These calculated values have been blurred a little, so none is exact.

Here the work of adhesion Wad for rigid separation for an In gate on amorphous HfO2 (remark: a learned potential made the glass) is given by approximate DFT-r2SCAN as about 0.5 J/m2.
For the E_mig for 3D diffusion for Cl interstitial migration in CaF2 (No. 225, fluorite-type, q = +1), the approximate DFT-r2SCAN value is 1.05 eV.
The value we adopt for the approximate DFT-r2SCAN Em along [0 0 1] of B migration by the interstitial mechanism in HfO2 (Pca21, polar orthorhombic, charge +3) is about 0.6 eV.
Approximate DFT-r2SCAN predicts the ΔE_seg (bulk Ge → interface) for thallium replacing germanium or silicon at the interface of Si0.5Ge0.5 grown on (001)-oriented germanium (sheet concentration of 0.78×10¹⁴ atoms/cm²) (remark: the alloy is an ordered stand-in) to be 0.09 eV.
Property: conduction band offset ΔEc (positive if lower in HfSeS); system: the 2D heterostructure Bi2Te2Se/HfSeS; approximate r²SCAN+rVV10 with HSE06 band edges value: -0.34 eV.
Next is a Ta3Si gate on amorphous ZrO2 (remark: a learned potential made the glass), where approximate DFT-r2SCAN puts the work of adhesion Wad for rigid separation at 2.70 J/m2.
We report the approximate r²SCAN+rVV10 with HSE06 band edges valence band offset ΔEv (positive if lower in Bi2Te3) for the 2D heterostructure Bi2Te3/phosphorene (remark: this method failed a lab check: barrier for holes) as about 0.59 eV.
System: In_Si at the GaP/Si(001) heterointerface (sheet concentration of 1.69×10¹⁴ atoms/cm²); functional: approximate DFT-HSE06; ΔE_seg (bulk Si → interface): -0.83 eV.
With exchange and correlation described by approximate DFT-r2SCAN, the work of adhesion Wad for rigid separation for a crystalline W3MoN4 gate on amorphous HfO2, interfacial oxygen 7 nm⁻² (remark: a learned potential made the glass) is 3.96 J/m2.
With exchange and correlation described by approximate DFT-HSE06, the association energy (Na_Mg[-1] + Ti_Mg[+2] → (Na_Mg-Ti_Mg)[+1], > 0 is attractive) for the Ti-Na pair (TiMg–NaMg) in MgO is 0.8 eV.
Evaluating the conduction band offset (Ba2Sc2O5 minus GaN) for an amorphous Ba2Sc2O5/GaN stack (remark: a learned potential made the glass; this method failed a lab check: barrier for electrons) with approximate r²SCAN with hybrid band edges gives about 1.2 eV.
Next is Al on Si's site next to Cl on C's site in 4H-SiC (P63mc), where approximate DFT-HSE06 puts the charge-state transition level (0/-1) under the CBM at about -0.10 eV.
What does approximate DFT-HSE06 give for the energy to transfer the dopant from the Si0.75Ge0.25 interior to the interface of Li as an interstitial at the interface of Si0.75Ge0.25 on Si(001) (1.69×10¹⁴ per cm²) (remark: the alloy is an ordered stand-in)? about 0.02 eV.
Property: barrier height ΦBp; system: CoSn (10-10)/AlInP2 (001) [zincblende (100)] (remark: this method failed a lab check: a barrier's change between two metals on one substrate); approximate r²SCAN+rVV10 with HSE06 band edges value: about 0.8 eV.
Turning to Al on C's site next to O on C's site in C (Fd-3m), the approximate DFT-HSE06 association energy (neutral pair from neutral constituents, > 0 is attractive) amounts to 5.67 eV.
Note on GaN/Al0.125Ga0.875N, (0001) orientation, at the in-plane lattice constant of GaN (remark: this method failed a lab check: barrier for holes): valence band offset ΔEv (positive if lower in Al0.125Ga0.875N) with approximate HSE06 with spin–orbit coupling is about -0.01 eV.
